None of the values below was calculated or measured; each is a machine-learned estimate of what the named method would yield. Some random noise has been added.

Density functional theory with ML-estimated r2SCAN puts the solute segregation energy (energy with the dopant at its preferred interface site less that with it in the semiconductor) for one Zn atom in an interstitial position at the interface of SiGe(110) with an overlayer of VGe2 (remark: an idealized interface) at -1.7 eV.
For an interstitial Ag atom at the Ge(001) face beneath a layer of amorphous Al2Si2O7 (remark: an idealized interface; a learned potential made the glass), the interfacial segregation energy at the ML-estimated r2SCAN level of theory is -2.15 eV.
The ML-estimated r2SCAN interface segregation energy (lowest-energy interface site minus semiconductor bulk site) for Bi substituting for Si where YZn3 meets Si(110) (remark: an idealized interface) is -1.0 eV.
With exchange and correlation described by ML-estimated r2SCAN, the segregation energy (dopant energy at the best interface site minus that inside the semiconductor) for the C interstitial at the interface of TaCr2 (relaxed from COD 1527318) on Si(111) (remark: an idealized interface) is -2.7 eV.
The predicted segregation energy (negative when the best interface site is more stable than a site inside the semiconductor) for the Pd2As/Si(001) heterointerface hosting an interstitial Zr atom (remark: an idealized interface), using ML-estimated r2SCAN, is about -1.69 eV.
The ML-estimated r2SCAN value of the interface segregation energy (lowest-energy interface site minus semiconductor bulk site) for Na at an interstitial site at the boundary between SiGe(110) and a film of PtSi (remark: an idealized interface) is about -1.7 eV.
The ML-estimated r2SCAN number for the interfacial segregation energy (energy at the preferred interface site, taking the semiconductor interior as zero) of the Hf_i defect at the Si(111) face beneath a layer of HfGe (FeB type) (remark: an idealized interface) is -3.1 eV.
Turning to one Co atom in an interstitial position at the Si(111) face beneath a layer of TiGe2 (remark: an idealized interface), the ML-estimated r2SCAN interface segregation energy (lowest-energy interface site minus semiconductor bulk site) amounts to -1.74 eV.
With exchange and correlation described by ML-estimated r2SCAN, the segregation energy per atom (most stable interface position minus a position inside the semiconductor) for N substituting for Si at the interface between Re (hcp) and SiGe(001) (remark: an idealized interface) is -2.6 eV.
Within the ML-estimated r2SCAN approximation, the segregation energy (energy change on moving the dopant from inside the semiconductor to its most stable interface site) for an interface between ZrNi3 and Ge(001) containing the Zr_i defect (remark: an idealized interface) takes the value -2.06 eV.
Density functional theory with ML-estimated r2SCAN puts the dopant segregation energy for Ga on a host lattice site at the junction of YPb2 and Si(001) (remark: an idealized interface) at -0.91 eV.
The best-site segregation energy that ML-estimated r2SCAN assigns to the Zn_Si substitutional defect at the interface of Si(001) with an overlayer of PdSn3 (relaxed from COD 1536193) (remark: an idealized interface) is -1.99 eV.
In ML-estimated r2SCAN, the best-site segregation energy (interface minus semiconductor interior) associated with Al at an interstitial site where Ti (hcp) meets Si(001) (remark: an idealized interface) is -2.2 eV.
ML-estimated r2SCAN interfacial segregation energy (energy at the preferred interface site, taking the semiconductor interior as zero) for substitutional N on the Si site at the interface of Si(001) with an overlayer of Yb (remark: an idealized interface): -2.6 eV.
Going by ML-estimated r2SCAN, the best-site segregation energy for one Sc atom in an interstitial position at the boundary between Si(110) and a film of WGe2 (remark: an idealized interface) should be about -3.3 eV.
